Estimated by a model fitted to DFT

| crystal | space group | system | method | remark | result |
|---|---|---|---|---|---|
| In2O3 | Ia-3 | +6 state of W(i), bixbyite | ML-r2SCAN | - | rate-limiting migration barrier 1.77 eV |
| Sc2O3 | Ia-3 | W(i)^+1, bixbyite | surrogate HSE06 | - | activation energy for migration 2.04 eV |
| ZrO2 | - | Zn(Zr) diffusing via V(Zr), q = -6, tetragonal | ML-estimated HSE06 | - | migration energy 2.58 eV |
| GaN | P63mc | Cd substituting Ga and migrating via a Ga vacancy in charge state -4, wurtzite | surrogate HSE06 | - | hopping barrier for long-range diffusion 2.28 eV |
| Al2O3 | - | Sb_i carrying total charge 0, θ-phase | surrogate HSE06 | - | diffusion barrier 0.27 eV |
| zinc-blende SiGe | F-43m | Cu interstitial and Na occupying one Ge site on neighbouring sites, an ordered alloy | ML-predicted HSE06 | - | complex binding energy for total charge +1 0.86 eV |
| SnO | - | +2 state of interstitial W, tetragonal | estimated HSE06 | - | activation energy for migration 1.45 eV |
| zircon-type ZrSiO4 | - | Te_O-Fe_i pair | ML-predicted HSE06 | shallow levels aren't counted | +2/+1 level relative to the VBM 2.63 eV |
| zinc-blende ZnS | - | C on S's site next to Fe on Zn's site | ML-HSE06 | - | reaction energy gain for C_S(-1) + Fe_Zn(0) → C_S–Fe_Zn(-1) 0.65 eV |
| hexagonal La2O3 | - | complex of the B-on-La substitution and one Ge atom in place of a host La atom at nearest-neighbour separation | ML-HSE06 | - | association energy for B_La(+3) + Ge_La(+1) → B_La–Ge_La(+4) 0.53 eV |
| 4H-SiC | P63mc | B_Si-La_C complex | ML-predicted HSE06 | - | binding energy of the pair in charge state 0 2.54 eV |
| wurtzite AlN | - | Mn substituting for Al next to an O atom at an interstitial site | ML-HSE06 | - | energy released by the reaction Mn_Al(+2) + O_i(0) → Mn_Al–O_i(+2) 0.43 eV |
| diamond | - | substitutional silicon on the carbon sublattice beside a nitrogen atom occupying a carbon site | estimated HSE06 | shallow levels aren't counted | thermodynamic charge transition level (0/-1) from the valence band 4.3 eV |
| cuprite (Cu2O) | - | single O vacancy directly beside a single Y atom replacing Cu | ML-predicted HSE06 | - | binding energy of the complex formed via Y_Cu(+1) + v_O(0) → Y_Cu–v_O(+1) 0.36 eV |
| CaF2 | Fm-3m | Ge migration by the interstitial mechanism, fluorite-type, charge +4 | ML-predicted HSE06 | - | migration enthalpy 2.43 eV |
| zinc-blende AlAs | - | C_As-Cd_Al pair | surrogate HSE06 | - | charge-neutral pair binding energy -0.33 eV |